Surrogate-model predictions

crystal, method, remark, work of separation [J m⁻²]
Fd-3m SrPd₂ (110) on Fm-3m RbCl (110), estimated r2SCAN+rVV10, this method failed a lab check: work of separation, 0.49
P63/mmc Zr(10-11) on R3m NiS(10-11), estimated r2SCAN+rVV10, -, 4.14
P4₂/mnm Ti₂N (111) on C2/m TaAs₂ (20-1), estimated r2SCAN+rVV10, -, 3.57
R-3m Bi (01-12) on Pbcn AlTaO₄ (010), estimated r2SCAN+rVV10, this method failed a lab check: work of separation, 0.45
Pm-3n V3Sb(100) on I4/m Ta4N5(001), estimated r2SCAN+rVV10, -, 3.21
Fm-3m ZrN (100) on P6₃/mmc Zr₂InN (0001), estimated r2SCAN+rVV10, -, 2.43
P-62m CaP(10-10) on Fd-3m Si(110), estimated r2SCAN+rVV10, -, 2.04
Ta(110) on Mo2N(001) (anti-anatase structure), estimated r2SCAN+rVV10, "this method has passed no lab check, and failed one on pairs that react", 4.5
Fm-3m Al (110) on R-3m NaInS₂ (10-14), estimated r2SCAN+rVV10, this method failed a lab check: work of separation, 0.82
P4₂/mnm MoO₂ (101) on Im-3m Fe (110), estimated r2SCAN+rVV10, -, 2.79
Fm-3m Pt (111) on P4/nmm ZrS (001), estimated r2SCAN+rVV10, -, 3.15
Pm-3m Ni₃Si (100) on Pm-3n Nb₃Sn (100), estimated r2SCAN+rVV10, -, 4.5
Pnma IrSi (101) on Pm-3m CoAl (110), estimated r2SCAN+rVV10, -, 3.84
Pa-3 PdSb₂ (100) on Pm-3m LaZn (111), estimated r2SCAN+rVV10, -, 2.2
Pm-3m HoRh (110) on Fm-3m Ca (111), estimated r2SCAN+rVV10, -, 1.67
P-3m1 SnSe2(0001) on C2/m In2Si2O7(010), estimated r2SCAN+rVV10, -, 0.47
Cmcm YSi (001) on Pnma GeS (100), estimated r2SCAN+rVV10, this method failed a lab check: work of separation, 0.99
Pd (001)/Hf-terminated HfB₂ (0001) interface, estimated r2SCAN+rVV10, "this method has passed no lab check, and failed one on pairs that react", 5.95
I4/mmm In (001) on I4/mmm WSi₂ (001), estimated r2SCAN+rVV10, -, 1.6
P6/mmm TiB2(0001) on R-3m RbDyS2(0001), estimated r2SCAN+rVV10, this method failed a lab check: work of separation, 0.72
P63/mmc AuSn(10-10) on P63/mmc Ti3Al(20-21), estimated r2SCAN+rVV10, -, 2.75
Ti (0001)/CaCO₃ (10−14) interface, estimated r2SCAN+rVV10, this method failed a lab check: a work of adhesion's change between two substrates, 1.15
R-3m PdCoO₂ (0001) on P6₃mc ZnO (10-10), estimated r2SCAN+rVV10, this method failed a lab check: work of separation, 2.38
P6₃/mmc Mg (10-11) on Fm-3m Pt (111), estimated r2SCAN+rVV10, -, 3.87